| Formula | Space group | System | Theory | Remark | Result |
|---|---|---|---|---|---|
| Ru(0001) on Mo2N(100) (anti-anatase structure) | - | - | ML-r2SCAN+rVV10 | this method failed a lab check | reversible work per unit area to separate the interface into two free surfaces 4.3 J/m2 |
| TiHf$_3$O$_8$ | I$\bar{4}$2m, #121 | Hf–Ti antisite pair, charge: 0 | ML-r2SCAN | - | energy cost of swapping two nearby atoms 0.3 eV |
| Sb dissolved in Cu at 400 K | - | - | ML-r2SCAN | - | Gibbs energy of GB segregation -0.8 eV |
| rhombohedral RbTmS$_2$(0001)/hexagonal InN(10$\bar{1}$0) heterojunction | - | - | ML-r2SCAN+rVV10 with HSE06 band edges | 4f levels left out | valence-band edge of the film above that of the substrate 1.1 eV |
| Zr9Ru6Rh5O5 | P1 | (100) surface | ML-r2SCAN+rVV10 | - | E$_{vac}$ − E$_F$ 3.8 eV |
| 1L MoSi$_2$N$_4$/TiC(100) interface | - | - | ML-r2SCAN+rVV10 with HSE06 band edges | this method failed a lab check | E$_c$ − E$_F$ at the interface 0.8 eV |
| AlGaN$_2$(0001)–LaB$_6$ interface | - | - | ML-r2SCAN with HSE06 band edges | this method failed a lab check | E$_c$ − E$_F$ at the interface 0.7 eV |
| Nb$_2$V$_2$C$_3$ | C2/m, #12 | Va$_\text{C}^{×}$ center, C-rich chemical potentials | ML-r2SCAN | - | formation energy E$_f$ 1.7 eV |
| K$_{16}$Pt$_8$Ge$_7$ReO$_{32}$ | P1, #1 | - | ML-r2SCAN | - | enthalpy of formation -1.6 eV per atom |
| SiGeSe$_3$ | P2$_1$/c, #14 | Ge$_\text{Si}$ center, in the growth limit that most favours this defect | ML-r2SCAN+rVV10 with HSE06 band edges | further charges may be stable | formation energy ΔE$_f$ with the Fermi level at the center of the bandgap 0.2 eV |
| Y2Ti9CN7 | P6/mmm | (21-32) surface | ML-r2SCAN | - | surface energy per unit area 2.0 J/m2 |
| SrY4Si3O13 | P63 | (11-20) surface, from the bulk band edges | ML-r2SCAN | - | valence band maximum below the vacuum level 5.6 eV |